The following values are all machine-learning estimates of the named functional's results, rather than calculations or measurements. Some random noise has been added.

The ML-estimated HSE06 number for the total binding energy (neutral cluster relative to all its separate neutral parts, positive if bound) of a single SeSbV defect in diamond-cubic germanium is 4.1 eV.
Checked the ML-estimated HSE06 pairing energy (neutral pair from neutral constituents, positive means attraction) for an interstitial Ag atom next to a substitutional Cd impurity in diamond-cubic Ge and got 1.6 eV.
Method: ML-estimated HSE06; property: incremental interstitial binding energy; structure: the defect in diamond cubic Si (Fd-3m) made by adding the Cu interstitial to a single Zn2V defect (remark: all defects neutral); value: about 2.5 eV.
For interstitial Cl next to interstitial Ti in diamond-cubic Ge (Fd-3m), the ML-estimated HSE06 binding energy for neutral defects (energy released on pairing) is about 0.25 eV.
For reference, the ML-estimated HSE06 binding energy (positive if they attract) (between neutral defects) for a H interstitial defect adjacent to Mg at the Si position in zinc-blende Si0.5Ge0.5 (#216, chemically ordered alloy) is 1.9 eV.
Entry for the O–F complex (O_Ge–F_i) in zincblende SiGe (an ordered alloy): ML-estimated HSE06 binding energy (positive if they attract) (between neutral defects) = about 2.34 eV.
Next is the complex formed when an interstitial Cr atom joins the SV cluster in diamond-cubic germanium (remark: all defects neutral), where ML-estimated HSE06 puts the incremental interstitial binding energy at about 3.04 eV.
ML-estimated HSE06 predicts the interstitial-to-cluster binding energy for the Ga2V cluster in diamond-cubic Ge (Fd-3m, no. 227) after capturing one Ag atom in an interstitial position (remark: all defects neutral) to be about 3.49 eV.
In the case of an interstitial Fe atom trapped by a complex of one vacancy and three C on adjoining lattice sites in diamond-cubic Ge (Fd-3m) (remark: all defects neutral), the stepwise interstitial binding energy from ML-estimated HSE06 is 3.43 eV.
Density functional theory with ML-estimated HSE06 puts the interstitial trapping energy (energy before capture minus energy after, neutral charge states throughout) for a single H interstitial held at the Be3V cluster in diamond cubic Si (Fd-3m) at 2.85 eV.
Property: pair binding energy (neutral defects, > 0 is attractive); system: selenium incorporated on the silicon sublattice adjacent to vanadium incorporated on the silicon sublattice in zinc-blende Si0.5Ge0.5 (an ordered alloy); ML-estimated HSE06 value: 1.0 eV.
For a system consisting of the Fe–Fe complex (Fe_i–Fe_i) in diamond-cubic Ge (Fd-3m, #227), the ML-estimated HSE06 binding energy of the complex for neutral defects (isolated defects minus complex) is about 1.84 eV.
With ML-estimated HSE06, the binding energy (positive if they attract) (between neutral defects) for Sr on Ge's site next to interstitial B in zinc-blende SiGe (F-43m, an ordered alloy) is 3.32 eV.
Turning to a Zn–Fe defect pair (Zn_Si–Fe_Si) in zinc-blende SiGe (chemically ordered alloy), the ML-estimated HSE06 pair binding energy (positive = bound) for neutral pair from neutral constituents amounts to about 0.5 eV.
Using ML-estimated HSE06, we find that the E_b for neutral pair from neutral constituents (positive means attraction) for Sn on Ge's site next to Ti on Ge's site in diamond-cubic Ge (Fd-3m) is -0.2 eV.
